Neural-network predictions for materials that may not exist (not simulated directly):

We ran ML-r2SCAN on ScMnAsO (P4/nmm, no. 129) and found that its effective mass of holes is 0.6 m₀.